Machine-learning estimates, not calculations

We ran ML-r²SCAN+rVV10 on CuAl(001) on a TlCl(100) substrate (remark: this method failed a lab check: work of separation) and found that its ideal work of separation (W_sep) is 0.73 J/m².